# Output of a DFT surrogate for known or invented materials

With ML-DFT (r2SCAN), we obtain for Cr2Co4AlGe in R-3m a shear elastic modulus of 112 GPa.
With ML-DFT (r2SCAN), we obtain for VCoB3 in Cmcm a shear elastic modulus of 226 GPa.
With ML-r²SCAN+rVV10, we obtain for TaGa2Ge2 in Pnma a shear elastic modulus of 60 GPa.
Calculations on Y2Zn17 in R-3m with ML-DFT (r2SCAN) yield a shear elastic modulus of 64 GPa.
With ML-DFT (r2SCAN), we obtain for Mn6Cr4Bi2Mo5P3 in P-3m1 a shear elastic modulus of 58 GPa.
Calculations on TiGaSb in P4/nmm with ML-DFT (r2SCAN) yield a shear elastic modulus of 56 GPa.
Calculations on Li2Al4Pd4BSb3 in Cmm2 with ML-r²SCAN+rVV10 yield a shear elastic modulus of 45.7 GPa.
Calculations on YCuTeSe in P21/c with ML-DFT (r2SCAN) yield a shear elastic modulus of 29.7 GPa.